ML estimates

trigonal molybdenum sulfide selenide in P-3m1, (0001) facet by ML-r2SCAN+rVV10 => VBM depth below vacuum 5.50 eV
SrMg3SnN4 in Cm, (010) surface by ML-r2SCAN => VBM depth below vacuum 4.00 eV
Li2BaSiTe4 in I-42m, (001) surface by ML-r2SCAN => VBM depth below vacuum 4.98 eV
tetragonal CdNaP in P4/nmm, (102) facet by ML-r2SCAN+rVV10 => VBM depth below vacuum 3.61 eV
hexagonal In3YP4 in P63mc, (10-10) facet by ML-r2SCAN+rVV10 => VBM depth below vacuum 5.33 eV
HgTeS2 in C2/m, (100) surface by ML-r2SCAN+rVV10 => VBM depth below vacuum 5.38 eV
Mg6PdO8 in P4332, (100) surface by ML-r2SCAN => VBM depth below vacuum 5.38 eV
monoclinic C12H16O3S in P21, (001) facet by ML-r2SCAN+rVV10 => VBM depth below vacuum 5.31 eV
monoclinic CdLiTe2 in P2/m, (11-3) facet by ML-r2SCAN+rVV10 => VBM depth below vacuum 5.06 eV
Cu2MgSnSe4 in Pmn21, (010) surface by ML-r2SCAN => VBM depth below vacuum 5.10 eV
triclinic Y2Sr4CsSb3O14 in P-1, (1-10) facet by ML-r2SCAN => VBM depth below vacuum 3.97 eV
orthorhombic UNiCsS3 in Cmcm, (110) facet by ML-r2SCAN+rVV10 => VBM depth below vacuum 2.91 eV
RbIn5S8 in C2/m, (010) surface by ML-r2SCAN+rVV10 => VBM depth below vacuum 5.95 eV
rhombohedral GaBi2PTe6 in R-3, (0001) facet by ML-r2SCAN+rVV10 => VBM depth below vacuum 5.26 eV
Hf2ZrO6 in Immm, (103) surface by ML-r2SCAN => VBM depth below vacuum 6.97 eV
trigonal H6O2GaF6 in P321, (10-10) facet by ML-r2SCAN+rVV10 => VBM depth below vacuum 9.61 eV
monoclinic ordered AgGaTe1.5Se0.5 in C2, (11-2) facet by ML-r2SCAN => VBM depth below vacuum 5.44 eV
tetragonal Cr4Gd4SiO20 in I41/amd, (100) facet by ML-r2SCAN => VBM depth below vacuum 7.43 eV
monoclinic Mn7Ge3O20 in Cm, (111) facet by ML-r2SCAN => VBM depth below vacuum 7.10 eV
ZrAs2O7 in P-1, (001) surface by ML-r2SCAN => VBM depth below vacuum 8.34 eV
monoclinic potassium ferrite in Cc, (22-1) facet by ML-r2SCAN => VBM depth below vacuum 3.55 eV
orthorhombic Ag2Tl2GeS4 in C222, (001) facet by ML-r2SCAN+D4 => VBM depth below vacuum 4.73 eV
monoclinic Na2Te2O7 in C2/c, (10-1) facet by ML-r2SCAN => VBM depth below vacuum 6.97 eV
hexagonal GaBiO3 in P63/mmc, (10-10) facet by ML-r2SCAN => VBM depth below vacuum 5.33 eV